| Formula | Symmetry | Method | Optical reflectivity R at 650 nm [%] |
|---|---|---|---|
| Ni8Nb12Zr3Sm3As7 | #47 | ML-r2SCAN | 53 |
| Y6MgSiAu7 | #65 | ML-r2SCAN | 57 |
| Au3PdAgZn3 | #1 | ML-r2SCAN | 78 |
| Ru8Sn7Ga2Mg2Hf2 | #47 | ML-r2SCAN | 49 |
| Al2TiScMg2Hf2 | #99 | ML-r2SCAN | 58 |
| Zn3La2Si2 | #55 | ML-r2SCAN | 55 |
| Rh4Hf2In | #10 | ML-r2SCAN+rVV10 | 51 |
| Zn4MoNb | #216 | ML-r2SCAN | 53 |
| AuAg6CuBa8 | #12 | ML-r2SCAN | 51 |
| Rh5LaTi6 | #71 | ML-r2SCAN | 57 |
| Co21Al7Y4 | #187 | ML-r2SCAN | 61 |
| Mn2Al3Ge3Pd8W3 | #153 | ML-r2SCAN | 54 |
| Ni4MgLa2Sb3 | #115 | ML-r2SCAN | 46 |
| ZnCo2IrC | #123 | ML-r2SCAN | 57 |
| Ga2Zr3N | #213 | ML-r2SCAN | 51 |
| Ca2Fe5AuC2 | P-3m1 | ML-r2SCAN | 49 |